Estimated by a model fitted to DFT

formula  symmetry  case  theory  result
HfSiO4  I41/amd  Sn_Hf-Ti_Si pair  ML-HSE06  complex binding energy for total charge 0 0.18 eV
polar orthorhombic HfO2  -  As on Hf's site next to Sc on Hf's site  ML-predicted HSE06  binding energy of the complex formed via As_Hf(-1) + Sc_Hf(-1) → As_Hf–Sc_Hf(-2) 0.01 eV
4H-SiC  -  substitutional Si on the C site with an interstitial Cl atom as its nearest neighbour  ML-estimated HSE06  binding energy with the Fermi level at the conduction band's bottom 0.22 eV
wurtzite gallium(III) nitride  No. 186  complex of a Mg dopant on a Ga site and vanadium at an interstitial site  surrogate hybrid DFT (HSE06)  Eb (Fermi energy at mid-gap, energy released on pairing) 1.57 eV